Estimates from a network trained on simulations for real and hypothetical materials (not simulated directly).

When hexagonal Dy2 Pd1 Sb2 (#194) is calculated with ML-DFT-r2SCAN, the ε_2^inter(2 eV) is 17.0. When the (110) surface of B2O2(SO4) (C2/c) (from the bulk band edges) is calculated with ML-DFT-HSE06, the electron affinity is 1.84 eV. We ran ML-DFT-r2SCAN on monoclinic Ca1 Cu1 Ge9 Ir4 Ti4 (#14) and found that its elastic tensor component C11 is 242 GPa. We ran ML-DFT-r2SCAN on orthorhombic As2 Ga4 Pd1 Ru1 (#38) and found that its bulk modulus −V(∂P/∂V) is 113 GPa. When ScCr2B6 (P6/mmm) is calculated with ML-DFT-r2SCAN, the imaginary part of the dielectric function at 633 nm is 19.7. When hexagonal Ni3 O8 Zn2 (#186) is calculated with ML-r2SCAN+U shifted to the HSE06 gap, the Δn at 589 nm is 0.54. We ran ML-r2SCAN+rVV10 on AcBiOSe2 (P4/nmm) and found that its hole effective mass along [001] is 17.7 m_0. When CsLi2TaO4 (I-42m) is calculated with ML-DFT-r2SCAN, the m_n* parallel to the (001) plane is 0.63 m_0. When hexagonal barium monoaluminate (#173) is calculated with ML-r2SCAN + SOC, the r2SCAN gap with SOC is 4.78 eV. When hexagonal Al2 Ca7 Fe3 La3 N7 (#194) is calculated with ML-DFT-PBEsol, the density of states at the Fermi level is 0.359 per eV per atom. We ran ML-r2SCAN+rVV10 on orthorhombic Ru1 S4 Ta1 (#31) and found that its universal anisotropy index (5G_V/G_R + K_V/K_R − 6) is 8.3. When CaBi2GaO6 (R3) is calculated with ML-DFT-r2SCAN, the hole effective mass along [001] is 7.0 m_0.